# Estimates from a network trained on simulations

ML-HSE06 + spin-orbit coupling run on Al0.125Ga0.875As0.625Sb0.375/In0.5625Ga0.4375As0.8125Sb0.1875 on GaSb(001) (remark: this method failed a lab check) finished: valence band step from In0.5625Ga0.4375As0.8125Sb0.1875 to Al0.125Ga0.875As0.625Sb0.375 = 0.17 eV
ML-DFT-r2SCAN run on Ba2 Mg1 Nb1 O6(211) surface (space group Fm-3m) finished: work function = 5.65 eV
ML-DFT-r2SCAN run on Au1 Li3 S1 Se1 (space group I213) finished: electron effective mass m* = 0.49 m₀
ML-DFT-r2SCAN run on Pd3CdFe4O14 (space group C2), (11-1) surface finished: γ_surf = 1.10 J m⁻²
ML-r2SCAN+rVV10 run on Ge34H22I4 (space group P-1) finished: valence-band hole effective mass = 0.73 m₀
an ML model of a learned potential run on a-Al29.7Ti7.3Y1.5O61.5 finished: specific mass = 3.35 g/cc
ML-r2SCAN+rVV10 run on As1 In1 S3 (space group Pnma), In and As on each other's sites, charge: 0 finished: formation energy of a close antisite pair = 0.97 eV
ML-r2SCAN+rVV10 run on monolayer GaS/Re (0001) finished: rigid work of separation = 1.08 J m⁻²
ML-r2SCAN+rVV10 run on As1 Pt1 Sn2 Y4 (space group P2/m) finished: plasma frequency ωp = 2.88 eV
ML-r2SCAN+U run on Fe1 O5 V1 Zn1 (space group C2/c), at 300 kelvin finished: lattice contribution to thermal conductivity in the isotopically pure limit = 3.3 W/(m K)
ML-DFT-r2SCAN run on Cu2 Mn1 S2 Sn1 Te2 (space group C2) finished: valence-band hole effective mass = 0.87 m₀
ML-r2SCAN with HSE06 band edges run on PdS (space group P42/m), Cl on S's site, in the growth that favours it most (remark: further charges may be stable) finished: defect formation energy E^f for a mid-gap Fermi level = 0.12 eV